{"compound": "hexagonal Pt2HfGe", "space_group": "P6_3/mmc, #194", "method": "ML-DFT-r2SCAN", "reflectance (dip in reflectance) [%]": 38.3}
{"compound": "tetragonal ordered Ti0.5Hf1.5Cu", "space_group": "P4/mmm, #123", "method": "ML-DFT-r2SCAN", "reflectance (dip in reflectance) [%]": 43.7}
{"compound": "orthorhombic SrPd9Pt3", "space_group": "Amm2, #38", "method": "ML-DFT-r2SCAN", "reflectance (dip in reflectance) [%]": 56.8}
{"compound": "tetragonal Sc4AuZn3", "space_group": "P4/mmm, #123", "method": "ML-DFT-r2SCAN", "reflectance (dip in reflectance) [%]": 40.5}
{"compound": "orthorhombic Ca5In4Zn", "space_group": "Pmma, #51", "method": "ML-DFT-r2SCAN", "reflectance (dip in reflectance) [%]": 52.2}
{"compound": "rhombohedral Y4Zn2PdAl", "space_group": "R-3m, #166", "method": "ML-DFT-r2SCAN", "reflectance (dip in reflectance) [%]": 44.2}
{"compound": "hexagonal Sc3RhPtSr3Ge", "space_group": "P-6, #174", "method": "ML-DFT-r2SCAN", "reflectance (dip in reflectance) [%]": 37.4}
{"compound": "monoclinic Pd2NiZn2", "space_group": "C2/c, #15", "method": "ML-DFT-r2SCAN", "reflectance (dip in reflectance) [%]": 51.8}
{"compound": "trigonal BaAl3In3Au6", "space_group": "P3, #143", "method": "ML-DFT-r2SCAN", "reflectance (dip in reflectance) [%]": 63.4}
{"compound": "tetragonal yttrium platinum borocarbide (YPt2B2C)", "space_group": "I4/mmm, #139", "method": "ML-DFT-r2SCAN", "reflectance (dip in reflectance) [%]": 35.7}
{"compound": "tetragonal USiSe", "space_group": "P4/nmm, #129", "method": "ML-DFT-r2SCAN", "reflectance (dip in reflectance) [%]": 33.1}
{"compound": "orthorhombic YGaPd2", "space_group": "Pmmn, #59", "method": "ML-DFT-r2SCAN", "reflectance (dip in reflectance) [%]": 35.7}
{"compound": "rhombohedral Mg2Ga2Pd3Pt", "space_group": "R-3m, #166", "method": "ML-DFT-r2SCAN", "reflectance (dip in reflectance) [%]": 37.6}
{"compound": "cubic Ca3Al6Co2AgO12", "space_group": "Pm-3m, #221", "method": "ML-DFT-r2SCAN", "reflectance (dip in reflectance) [%]": 6.6}
{"compound": "rhombohedral Ba2Sr2CaGaCoSi", "space_group": "R3m, #160", "method": "ML-r2SCAN+rVV10", "reflectance (dip in reflectance) [%]": 39.0}
{"compound": "rhombohedral Sr2Sc2Sn", "space_group": "R-3m, #166", "method": "ML-DFT-r2SCAN", "reflectance (dip in reflectance) [%]": 37.9}